Q: What does ML-HSE06+SOC give for In0.8125Al0.1875As/In0.75Al0.25As0.4375P0.5625 on InP(001) (remark: this method failed a lab check)?
A: The conduction band lineup (In₀.₇₅Al₀.₂₅As₀.₄₃₇₅P₀.₅₆₂₅ measured from In₀.₈₁₂₅Al₀.₁₈₇₅As) is 0.34 eV.

Q: What does ML-r2SCAN+rVV10 give for monolayer PdS2 on W(110)?
A: The Wad (unrelaxed) is 4.94 J/m^2.

Q: What does ML-r2SCAN with HSE06 band edges give for a Lu self-interstitial in LuThO₃F (space group No. 166) (defect formation energy minimized over growth conditions) (remark: further charges may be stable)?
A: The formation energy with the Fermi level at midgap is 1.30 eV.

Q: What does ML-HSE06 give for the (1 1 0) face of BaGa₄O₇ (space group No. 15) (from the bulk band edges)?
A: The valence band maximum below the vacuum level is 6.94 eV.

Task: estimate the ML-r2SCAN+U result for LiTiVO₄ (space group No. 78) (at T = 300 K).
Answer: lattice thermal conductivity without isotope scattering 10.4 W/m·K

Q: What does ML-r2SCAN give for the (1 0 1) face of SrZrPd₆ (space group No. 123)?
A: The work function Φ is 3.63 eV.

Q: What does ML-r2SCAN+rVV10 give for C2/m As2Te3(100) on Ia-3 La2O3(110) (remark: this method failed a lab check)?
A: The interfacial work of separation is 0.41 J/m^2.

Task: estimate the ML-r2SCAN+rVV10 with HSE06 band edges result for antisite Sr on the Sc sublattice in Sr₂ScInS₅ (space group No. 36) (defect formation energy minimized over growth conditions) (remark: further charges may be stable).
Answer: formation energy with the Fermi level at midgap 0.56 eV